Crystal  Symmetry  Method  B/G ratio
HoVGeMo6Se10  P-31m  ML-r2SCAN  1.71
Fe5InP  P4/mmm  ML-r2SCAN  2.56
Ca2Rh3IrAl4  P-4m2  ML-r2SCAN  3.16
Mn7Nb14WSe2S42  Cmc21  ML-r²SCAN+rVV10  1.60
Ca2B  P-62m  ML-r2SCAN  2.04
La2Cu6B  R-3m  ML-r2SCAN  3.48
DyCu4Hf  F-43m  ML-r2SCAN  2.45
SrBe13  Fm-3c  ML-r2SCAN  0.900
Sr2RuRhSb2  P-4m2  ML-r2SCAN  1.79
CaNiMg  C2/m  ML-r2SCAN  2.08
NiBe2InS4  Pmn21  ML-r2SCAN  2.12
La12TiCo6  Cm  ML-r2SCAN  2.98
HfMnSi2  Immm  ML-r2SCAN  1.30
BiIn3O6  P21/m  ML-r²SCAN+rVV10  2.56
V4PdB  P4/mcc  ML-r2SCAN  1.98
Y2OsRu2  Immm  ML-r2SCAN  3.63
Sr3Mg3Zn8  Immm  ML-r2SCAN  1.83
Mg2SrWO6  Fm-3m  ML-r2SCAN  1.62
Fe10Ir14Pt9  P4/mmm  ML-r2SCAN  2.05
Zr3Pd2PtCu3  P-62m  ML-r2SCAN  3.28
YZr3RuO6  P4/n  ML-r2SCAN  2.54
CaNiMo2  R-3m  ML-r2SCAN  2.35
LaCoB  P4/nmm  ML-r²SCAN+rVV10  1.69
Cd4InC2S  P-6m2  ML-r2SCAN  2.93